crystal & symmetry & theory & remark & estimated energy gap [eV] \\
\hline
Ni$_3$Ge & Fm$\bar{3}$m, No. 225 & ML-r2SCAN & - & 0.0 \\
Dy3YTa4C2N6 & P3m1 & ML-r2SCAN & 4f levels left out & 0.0 \\